MgS (R3m, No. 160), S antisite on the Mg site (S_Mg) | ML-DD-RSH-CAM (remark: further charges may be stable) | transition level ε(-/0) measured from the VBM: 3.2 eV
cubic In2O3(110)/cubic GeTe(110) heterointerface | ML-r2SCAN+rVV10 with HSE06 band edges | valence-band offset (In2O3 minus GeTe): -3.3 eV